ML estimates for possibly hypothetical materials (not first-principles results)

When Ca on Ga's site in Ca3Ga2P4 (space group C2/c) is calculated with ML-r2SCAN with HSE06 band edges (remark: further charges may be stable), the ε(0/-) − Ev is 0.02 eV.
We ran ML-r2SCAN with HSE06 band edges on F on O's site in Cs2C2O4 (space group P21/c) (remark: further charges may be stable) and found that its ε(0/-) − Ev is 3.65 eV.
We ran ML-HSE06 on a Cr-on-O substitution (Cr_O) in Sc2Sr4Si2O11 (space group C2, no. 5) (remark: further charges may be stable) and found that its ε(0/-) − Ev is 3.62 eV.
We ran ML-DD-RSH-CAM on a vanadium-on-Sb substitution in Li3SbO4 (space group P2/c, no. 13) (remark: further charges may be stable) and found that its ε(0/-) − Ev is 4.36 eV.
We ran ML-HSE06 on a Cr-on-Sn substitution (Cr_Sn) in Sn7Ti3O20 (space group Cmmm, no. 65) (remark: further charges may be stable) and found that its ε(0/-) − Ev is 1.30 eV.
We ran ML-HSE06 on a Ca vacancy (V_Ca) in Ag2CaGeS4 (space group P1, no. 1) (remark: further charges may be stable) and found that its ε(0/-) − Ev is 0.12 eV.
We ran ML-r2SCAN with HSE06 band edges on a Ta vacancy (V_Ta) in TaInTl2S5 (space group I4/m, no. 87) (remark: further charges may be stable) and found that its ε(0/-) − Ev is 0.62 eV.
When a Co-on-Zn substitution (Co_Zn) in TaZnO3F (space group P-1, no. 2) is calculated with ML-HSE06 (remark: further charges may be stable), the ε(0/-) − Ev is 5.11 eV.
When a N-on-O substitution (N_O) in WRb2O4 (space group C2/m, no. 12) is calculated with ML-HSE06 (remark: further charges may be stable), the ε(0/-) − Ev is 3.07 eV.
When a Ba vacancy (V_Ba) in YAgBaSe3 (space group P2/m, no. 10) is calculated with ML-HSE06 (remark: further charges may be stable), the ε(0/-) − Ev is 0.04 eV.
When a S vacancy (V_S) in Cu2KCsTeS (space group Pmmn, no. 59) is calculated with ML-r2SCAN with HSE06 band edges (remark: further charges may be stable), the ε(0/-) − Ev is 2.28 eV.
When interstitial F in InAlF6 (space group Fm-3m) is calculated with ML-r2SCAN with HSE06 band edges (remark: further charges may be stable), the ε(0/-) − Ev is 3.07 eV.